1. K2Al2O(NbO4)2 (P-1): ML-HSE06 predicted minimum direct band gap 5.74 eV
2. SrGaAsF₂ (P6₃mc, No. 186): ML-HSE06 predicted minimum direct band gap 2.26 eV
3. KTlBr₄ (I4mm, No. 107): ML-r²SCAN+rVV10 predicted minimum direct band gap 2.00 eV
4. LiMg₃Pd(PO₄)₃ (Cm, No. 8): ML-r²SCAN+rVV10 predicted minimum direct band gap 1.36 eV
5. RbGdTe₂ (R3̄m, No. 166): ML-HSE06 predicted minimum direct band gap 2.40 eV
6. MoSi2O7 (C2): ML-r²SCAN predicted minimum direct band gap 3.27 eV
7. K₃TaSe₃S (R3m, No. 160): ML-HSE06 predicted minimum direct band gap 3.13 eV
8. RbNiFe(NO₄)₂ (P2₁/c, No. 14): ML-HSE06 predicted minimum direct band gap 3.78 eV
9. ZnSn₂Br₆ (Cm, No. 8): ML-HSE06 predicted minimum direct band gap 3.46 eV
10. Fr₃O₄I (P1, No. 1): ML-HSE06 predicted minimum direct band gap 3.83 eV
11. K₇OI₄ (C2/m, No. 12): ML-HSE06 predicted minimum direct band gap 1.44 eV
12. BaMgGeTe4 (I-4): ML-HSE06 predicted minimum direct band gap 1.52 eV
13. Sr₅CaO₆ (Pmc2₁, No. 26): ML-r²SCAN predicted minimum direct band gap 3.86 eV
14. NbCO₄ (P4₂/mnm, No. 136): ML-r²SCAN predicted minimum direct band gap 1.11 eV
15. SrGd₂B₂H₁₄ (P1, No. 1): ML-HSE06 predicted minimum direct band gap 4.17 eV
16. LiGeCl₃ (R3m, No. 160): ML-r²SCAN+rVV10 predicted minimum direct band gap 3.62 eV